Surrogate-model predictions for real and hypothetical materials (not first-principles results)

ML-r2SCAN+rVV10 gives MgBe4Se5 (space group P3m1) a direction-averaged phonon thermal conductivity of the isotopically pure crystal at room temperature from the Boltzmann transport equation with r2SCAN of 29.4 W/m-K.

ML-r2SCAN+rVV10 predicts that Na₃InSb₂ (space group #14) (temperature: 300) has a direction-averaged phonon thermal conductivity of the isotopically pure crystal at room temperature from the Boltzmann transport equation with r2SCAN of 0.61 W/m-K.

ML-r2SCAN+rVV10 predicts that Mg3H2Se2 (space group R-3m) (temperature: 300) has a direction-averaged phonon thermal conductivity of the isotopically pure crystal at room temperature from the Boltzmann transport equation with r2SCAN of 4.5 W/m-K.

ML-r²SCAN gives NdBi₇O₁₂ (space group #15) (at a temperature of 300 K) a phonon thermal conductivity of the isotopically pure crystal of 1.12 W/m-K.

ML-r²SCAN gives Ga₃BN₄ (space group #1) (at a temperature of 300 K) a phonon thermal conductivity of the isotopically pure crystal of 49 W/m-K.

ML-r²SCAN gives dicalcium germanate (space group #7) (at a temperature of 300 K) a phonon thermal conductivity of the isotopically pure crystal of 2.83 W/m-K.

ML-r²SCAN predicts that CaNi₃Se₄ (space group #10) (temperature: 300) has a direction-averaged phonon thermal conductivity of the isotopically pure crystal at room temperature from the Boltzmann transport equation with r2SCAN of 2.34 W/m-K.

ML-r2SCAN+rVV10 predicts that BeAlCrSe₄ (space group #74) (temperature: 300) has a direction-averaged phonon thermal conductivity of the isotopically pure crystal at room temperature from the Boltzmann transport equation with r2SCAN of 14.4 W/m-K.

ML-r²SCAN predicts that HfTi2Te2W2O18 (space group P21/m) (at 300 K) has a phonon thermal conductivity of the isotopically pure crystal of 5.8 W/m-K.

ML-r²SCAN predicts that CdGa10Se16 (space group P21/m) (temperature: 300) has a direction-averaged phonon thermal conductivity of the isotopically pure crystal at room temperature from the Boltzmann transport equation with r2SCAN of 1.50 W/m-K.

ML-r2SCAN+rVV10 predicts that AgAl₂SbTe₂ (space group #119) has a direction-averaged phonon thermal conductivity of the isotopically pure crystal at room temperature from the Boltzmann transport equation with r2SCAN of 3.14 W/m-K.

ML-r²SCAN predicts that CuHgAlSe₃ (space group #9) has a direction-averaged phonon thermal conductivity of the isotopically pure crystal at room temperature from the Boltzmann transport equation with r2SCAN of 1.05 W/m-K.

ML-r2SCAN+rVV10 predicts that Mg3TeSe2 (space group Cc) has a direction-averaged phonon thermal conductivity of the isotopically pure crystal at room temperature from the Boltzmann transport equation with r2SCAN of 10.3 W/m-K.

ML-r²SCAN gives Cd2SeS (space group R3m) a direction-averaged phonon thermal conductivity of the isotopically pure crystal at room temperature from the Boltzmann transport equation with r2SCAN of 7.4 W/m-K.

ML-r2SCAN+rVV10 predicts that CaGeAs₂ (space group #122) has a direction-averaged phonon thermal conductivity of the isotopically pure crystal at room temperature from the Boltzmann transport equation with r2SCAN of 1.00 W/m-K.

ML-r²SCAN predicts that Zn₃AlPS₃ (space group #38) (temperature: 300) has a direction-averaged phonon thermal conductivity of the isotopically pure crystal at room temperature from the Boltzmann transport equation with r2SCAN of 18.2 W/m-K.

ML-r2SCAN+U gives SrHf(AsO4)2 (space group I-4m2) (at 300 K) a phonon thermal conductivity of the isotopically pure crystal of 6.2 W/m-K.

ML-r²SCAN gives magnesium metasilicate (space group #15) (at a temperature of 300 K) a phonon thermal conductivity of the isotopically pure crystal of 10.6 W/m-K.

ML-r2SCAN+rVV10 predicts that Ag2Se (space group I4132) (at 300 K) has a phonon thermal conductivity of the isotopically pure crystal of 0.49 W/m-K.

ML-r2SCAN+U gives CsCrF₄ (space group #189) (at a temperature of 300 K) a phonon thermal conductivity of the isotopically pure crystal of 1.69 W/m-K.

ML-r2SCAN+rVV10 predicts that C₁₂H₂₀N₂O₅ (space group #2) (at a temperature of 300 K) has a phonon thermal conductivity of the isotopically pure crystal of 1.52 W/m-K.

ML-r²SCAN gives Ba₈Sn₈O₁₉ (space group #8) a direction-averaged phonon thermal conductivity of the isotopically pure crystal at room temperature from the Boltzmann transport equation with r2SCAN of 1.69 W/m-K.

ML-r²SCAN predicts that NaScV2O7 (space group Cm) (at 300 K) has a phonon thermal conductivity of the isotopically pure crystal of 1.55 W/m-K.

ML-r²SCAN gives LiVO2F2 (space group P2/c) (temperature: 300) a direction-averaged phonon thermal conductivity of the isotopically pure crystal at room temperature from the Boltzmann transport equation with r2SCAN of 2.71 W/m-K.

ML-r2SCAN+U gives Rh2Mo3O12 (space group C2/c) (at 300 K) a phonon thermal conductivity of the isotopically pure crystal of 3.03 W/m-K.

ML-r2SCAN+rVV10 predicts that MgAu₂SiN₄ (space group #1) (temperature: 300) has a direction-averaged phonon thermal conductivity of the isotopically pure crystal at room temperature from the Boltzmann transport equation with r2SCAN of 20.0 W/m-K.

ML-r²SCAN predicts that Ce₃ZnInS₇ (space group #173) (at a temperature of 300 K) has a phonon thermal conductivity of the isotopically pure crystal of 1.27 W/m-K.

ML-r2SCAN+rVV10 gives NaGaSb4 (space group Pnma) (temperature: 300) a direction-averaged phonon thermal conductivity of the isotopically pure crystal at room temperature from the Boltzmann transport equation with r2SCAN of 0.97 W/m-K.

ML-r2SCAN+rVV10 predicts that rubidium hexachlorotitanate(IV) (space group #225) (at a temperature of 300 K) has a phonon thermal conductivity of the isotopically pure crystal of 0.76 W/m-K.

ML-r2SCAN+rVV10 gives Sr₂CaAs₂ (space group #164) (temperature: 300) a direction-averaged phonon thermal conductivity of the isotopically pure crystal at room temperature from the Boltzmann transport equation with r2SCAN of 1.44 W/m-K.

ML-r2SCAN+U gives SrYCuCoO₅ (space group #99) (at a temperature of 300 K) a phonon thermal conductivity of the isotopically pure crystal of 5.0 W/m-K.

ML-r²SCAN predicts that CaCuPtO₄ (space group #15) (at a temperature of 300 K) has a phonon thermal conductivity of the isotopically pure crystal of 14.9 W/m-K.